Values estimated by a neural network:

Crystal & Method & Remark & Electron barrier height [eV] \\
\hline
amorphous Lu$_{0.6}$P$_{0.4}$O$_{1.9}$/4H-SiC gate stack & ML-r²SCAN with hybrid band edges & a learned potential made the glass; this method failed a lab check & 2.15 \\
amorphous HfO$_{1.22}$N$_{0.52}$/InP gate stack & ML-r²SCAN with hybrid band edges & a learned potential made the glass; this method failed a lab check & 1.97 \\
amorphous SiTiO$_{4}$/SiGe$_{3}$ gate stack & ML-r²SCAN with hybrid band edges & a learned potential made the glass; this method failed a lab check & 1.56 \\
amorphous Ta$_{0.7}$La$_{0.3}$O$_{2.2}$/ML WS$_{2}$ gate stack & ML-r²SCAN with hybrid band edges & a learned potential made the glass; this method failed a lab check & 1.47 \\